Surrogate-model predictions

ML-estimated DFT-HSE06 gives a V_Ge-Hf_Ge pair in diamond-cubic germanium (remark: shallow levels aren't counted) a transition level above valence band (0/-1) of 0.08 eV.
estimated DFT-HSE06 predicts that a K_i-Al_Hf pair in monoclinic hafnium oxide (remark: shallow levels aren't counted) has a transition level above valence band (+1/0) of 0.62 eV.
surrogate DFT-HSE06 predicts that Ta on Zr's site next to interstitial F in HfZrO4 (Pc) (an ordered alloy) has a binding energy (positive if they attract) (between neutral defects) of 3.7 eV.
ML-estimated DFT-HSE06 predicts that interstitial vanadium complexed with a substitutional N atom in c-silicon has a binding energy (positive if they attract) (N_Si(0) + vanadium_i(+1) → N_Si–vanadium_i(+1)) of 1.89 eV.
surrogate DFT-HSE06 gives As on N's site next to interstitial Fe in wurtzite GaN (P63mc) (remark: shallow levels aren't counted) a transition level above valence band (+1/0) of 2.67 eV.
ML-predicted DFT-HSE06 gives C on Hf's site next to a vacancy of O in HfSiO4 (I41/amd) a binding energy (positive if they attract) (C_Hf(-1) + v_O(0) → C_Hf–v_O(-1)) of 1.63 eV.
ML-predicted DFT-HSE06 gives a V_Ga-Cd_Ga pair in CuAu-I ordered InGaAs2 (P-4m2) (ordered alloy) a binding energy (positive if they attract) (Fermi level at mid-gap) of 0.04 eV.
ML-estimated DFT-HSE06 gives a Cu_i-P_Te pair in sphalerite-type cadmium telluride a binding energy (positive if they attract) (between neutral defects) of 2.12 eV.